Machine-learning estimates, not calculations

When Ga-vacancy-assisted migration of Ga-site Ag in zinc blende gallium(III) antimonide (space group No. 216) (+1 charge state) is calculated with ML-estimated DFT-r2SCAN, the migration barrier is 1.42 eV.